# Properties predicted by machine learning for known or invented materials (not first-principles results)

| Compound | Space group | Theory | Estimated band gap [eV] |
|---|---|---|---|
| monoclinic Tl2WO6 | P21/c, No. 14 | ML-DFT-HSE06 | 2.39 |